Estimated by a model fitted to DFT

[surrogate r2SCAN+rVV10] tetragonal V8N(100) deposited on tetragonal MnPd(001): work of separation = 4.56 J/m²
[surrogate r2SCAN+rVV10] cubic Ge(100) deposited on cubic RbCaF3(100): work of separation = 0.43 J/m²
[surrogate r2SCAN+rVV10] cubic LuRh2(100) deposited on orthorhombic Nb3B4(001): work of separation = 4.72 J/m²
[surrogate r2SCAN+rVV10] fcc Ni(111) deposited on antifluorite K2S(110) (remark: this method failed a lab check: work of separation): work of separation = 1.02 J/m²